ML estimates for materials that may not exist (not calculations)

ML-DFT-HSE06 run on monoclinic Sc2SnTe5 (Cm, #8) finished: predicted VBM–CBM gap = 0.00 eV
ML-DFT-HSE06 run on TbAcBe2O5 (C2) (remark: 4f levels left out) finished: predicted VBM–CBM gap = 5.79 eV
ML-DFT-HSE06 run on tetragonal KCuP2O6 (I4/mcm, #140) finished: predicted VBM–CBM gap = 4.18 eV
ML-DFT-HSE06 run on rhombohedral BaSrCu2S3 (R3m, #160) finished: predicted VBM–CBM gap = 2.14 eV
ML-DFT-HSE06 run on monoclinic WTe3 (P21/m, #11) finished: predicted VBM–CBM gap = 0.00 eV
ML-DFT-HSE06 run on monoclinic Ra3Nb3VCoO12 (Pc, #7) finished: predicted VBM–CBM gap = 1.17 eV
ML-DFT-HSE06 run on triclinic Se4H12Cu3Mo2N2O10 (P-1, #2) finished: predicted VBM–CBM gap = 2.71 eV
ML-DFT-HSE06 run on trigonal LaY4Pd5 (P-3, #147) finished: predicted VBM–CBM gap = 0.00 eV